Machine-learning estimates, not calculations

| Formula | Symmetry | System | Theory | Remark | Result |
|---|---|---|---|---|---|
| AlN | - | vacancy-assisted diffusion of substitutional Cl on N sites, 3+ charge state | ML-estimated r2SCAN | - | migration barrier 4.44 eV |
| Ge | - | Ga–Te defect pair (GaGe–TeGe) | surrogate HSE06 | - | Eb (> 0 is attractive) for neutral pair from neutral constituents 1.58 eV |
| HfO2 | #29 | B–P defect pair (BHf–PHf) | ML-HSE06 | shallow levels aren't counted | charge-state transition level (0/-2) referenced to the VBM 4.31 eV |
| tetragonal ZrO2 | - | diffusion of interstitial S, neutral charge state | ML-predicted r2SCAN | - | migration barrier 0.97 eV |
| wurtzite ZnO | - | B atom occupying a Zn lattice site next to the Co interstitial | surrogate HSE06 | - | Eb (> 0 is attractive) for B_{Zn}• + Co_{i}•• -> (B_{Zn}-Co_{i})••• -0.37 eV |
| 4H-SiC | - | H–Sc defect pair (HSi–ScSi) | ML-HSE06 | shallow levels aren't counted | charge-state transition level (0/-1) under the CBM 2.73 eV |
| CoSi2 | Fm-3m | As migration by the vacancy mechanism, fluorite-type, on Si's site, paired with a vacancy of Si | estimated r2SCAN | - | migration barrier 1.95 eV |
| GaN | - | Hf–Ga defect pair (Hf_{Ga}–Ga_{i}) | ML-HSE06 | - | Eb (> 0 is attractive) for neutral pair from neutral constituents 0.65 eV |
| bixbyite Y2O3 | - | diffusion of interstitial I, 1+ charge state | estimated HSE06 | - | migration barrier 1.34 eV |
| HfZrO4 | Pc | Al on Zr's site next to a vacancy of Hf, an ordered alloy | ML-estimated HSE06 | shallow levels aren't counted | acceptor ionization energy (0/-1) 1.21 eV |
| orthorhombic Si2N2O | - | diffusion of interstitial As, neutral charge state | surrogate r2SCAN | - | migration barrier 0.77 eV |
| 2H-MoS2 | P63/mmc | Al on Mo's site next to interstitial Cl | ML-predicted HSE06 | shallow levels aren't counted | acceptor ionization energy (0/-1) 0.11 eV |
| GaP | - | vacancy–Cu defect pair (V_{Ga}–Cu_{i}) | surrogate HSE06 | shallow levels aren't counted | charge-state transition level (0/-1) under the CBM 1.83 eV |
| quartz-type GeO2 | - | Mo–Be defect pair (Mo_{Ge}–Be_{i}) | surrogate HSE06 | - | Eb (> 0 is attractive) for Mo_{Ge}× + Be_{i}•• -> (Mo_{Ge}-Be_{i})•• 0.42 eV |
| monoclinic Ga2O3 | - | Zr–Be defect pair (Zr_{Ga}–Be_{i}) | estimated HSE06 | - | Eb (> 0 is attractive) for neutral pair from neutral constituents 0.18 eV |
| AlAs | - | F–Li defect pair (F_{As}–Li_{i}) | ML-predicted HSE06 | - | Eb (> 0 is attractive) for EF at the VBM -0.5 eV |
| θ-Al2O3 | - | diffusion of interstitial S, 2+ charge state | surrogate r2SCAN | - | migration barrier 0.84 eV |
| alpha-quartz SiO2 | P3221 | Hf on Si's site next to Te on O's site | surrogate HSE06 | - | Eb (> 0 is attractive) for EF at the VBM 2.74 eV |
| diamond-cubic C | - | diffusion of interstitial Nb, 1+ charge state | ML-estimated HSE06 | - | migration barrier 3.17 eV |
| CuAu-I ordered GaInAs2 | #115 | Sc–Cl defect pair (Sc_{Ga}–Cl_{i}), atomically ordered alloy | ML-predicted HSE06 | - | Eb (> 0 is attractive) for EF at midgap 0.38 eV |
| hafnon (HfSiO4) | - | Se–H defect pair (Se_{O}–H_{i}) | estimated HSE06 | shallow levels aren't counted | charge-state transition level (+5/+3) referenced to the VBM 0.16 eV |
| Si | - | complex of N at an interstitial site and vanadium at an interstitial site | ML-predicted HSE06 | - | Eb (> 0 is attractive) for EF at the CBM 2.13 eV |
| ZnSe | - | N–Ni defect pair (N_{Se}–Ni_{i}) | ML-HSE06 | - | Eb (> 0 is attractive) for EF at the VBM 1.31 eV |
| BN | #216 | Be–Zr defect pair (BeB–ZrB) | surrogate HSE06 | - | Eb (> 0 is attractive) for Be_{B}′ + Zr_{B}• -> (Be_{B}-Zr_{B})× 0.84 eV |